# ML estimates for possibly hypothetical materials

Calculations on SrZr0.5Hf0.5O3/SrGeO3 on SrHfO3(001) with an ML model of a dielectric-dependent hybrid + SOC (remark: this method failed a lab check) yield an electron barrier from the first layer into the second of -3.4 eV.
With ML-r²SCAN with HSE06's shift, we obtain for amorphous Si$_{0.61}$La$_{0.22}$Y$_{0.17}$O$_{1.058}$N$_{0.498}$ (remark: a learned potential made the glass; this method failed a lab check) a predicted Tauc gap of 4.7 eV.
Calculations on a film of a-Zr$_{0.9}$Hf$_{0.1}$O$_{1.71}$N$_{0.19}$ on WS$_{2}$ monolayer with ML-r²SCAN with hybrid band edges (remark: a learned potential made the glass; this method failed a lab check) yield an electron barrier of 1.4 eV.
Calculations on CsCdIn$_{2}$SeBr$_{7}$ (P$\bar{1}$) with ML-r²SCAN+rVV10 yield a predicted band gap of 2.7 eV.
With ML-r²SCAN+rVV10 with HSE06 band edges, we obtain for a H interstitial (H$_\text{i}$) in magnesium selenide (Pmmn) (remark: further charges may be stable) a transition level above valence band (+1/0) of 1.9 eV.
Calculations on Se on As's site in GeAs2 (Pnnm) with ML-r²SCAN with HSE06 band edges (remark: further charges may be stable) yield a transition level above valence band (+1/0) of 0.9 eV.
Calculations on amorphous 59.6SiO$_{2}$-24.2Bi$_{2}$O$_{3}$-16.1PbO (mol%) with ML-r2SCAN (remark: a learned potential made the glass) yield a static dielectric constant of 14.
Calculations on ScNb$_{4}$Bi$_{6}$PO$_{23}$ (I$\bar{4}$2d) with ML-r²SCAN and HSE06 yield an electronic permittivity of 5.2.
With ML-r2SCAN, we obtain for TiC on 4H-SiC(0001) an interface energy of 1.2 J/m².
With ML-r²SCAN+rVV10, we obtain for P$_{15}$S$_{2}$ (P1) a predicted band gap of 0.4 eV.
Calculations on the cobalt–silicon anti-site defect pair in Co$_{3}$Si$_{4}$ (Pnma) (charge: 0) with ML-r2SCAN yield an energy to exchange two nearby atoms of 2.4 eV.
Calculations on the interface between Ga(010) and ZrSiO$_{4}$(101) (zircon structure) with ML-r²SCAN+rVV10 with HSE06 band edges yield an electron barrier of 2.5 eV.